Cu3Si2Te5F30 [Aea2] was studied in ML-DFT (r2SCAN), where its estimated band gap equals 0.28 eV.
Pt2AgGa [P4/mmm] was studied in ML-DFT (r2SCAN), where its estimated band gap equals 0.00 eV.
Within ML-r2SCAN+rVV10, ZnGeSb [P2_1/c] is found to have an estimated band gap of 0.00 eV.
Within ML-DFT (r2SCAN), Au4Ti4C3 [R-3m] is found to have an estimated band gap of 0.00 eV.
Mn2FrP6O18 [C2/m] was studied in ML-r2SCAN+U, where its estimated band gap equals 0.10 eV.
Within ML-r2SCAN+U, In2WO5 [Cc] is found to have an estimated band gap of 1.40 eV.
CuCaSrSi3 [Fmmm] was studied in ML-DFT (r2SCAN), where its estimated band gap equals 0.00 eV.
Within ML-DFT (r2SCAN), Ti2SnSe2S2 [C2/m] is found to have an estimated band gap of 0.00 eV.
IrTcCo2Ti2Hf2 [P4/mmm] was studied in ML-DFT (r2SCAN), where its estimated band gap equals 0.00 eV.
Tl5KBr6 [C2/m] was studied in ML-r2SCAN+rVV10, where its estimated band gap equals 2.81 eV.
Within ML-DFT (r2SCAN), NpNa2RbO5 [Immm] is found to have an estimated band gap of 1.24 eV.
Within ML-r2SCAN+rVV10, NbAlInSe5 [C2] is found to have an estimated band gap of 0.08 eV.
Y2Ba3Si3 [P4/mmm] was studied in ML-DFT (r2SCAN), where its estimated band gap equals 0.00 eV.
Within ML-DFT (r2SCAN), Mn2Mg3C2 [R-3m] is found to have an estimated band gap of 0.00 eV.
Rh4RuLa5 [P4/mmm] was studied in ML-DFT (r2SCAN), where its estimated band gap equals 0.00 eV.
PtIr12Ga5InLa4 [R3m] was studied in ML-DFT (r2SCAN), where its estimated band gap equals 0.00 eV.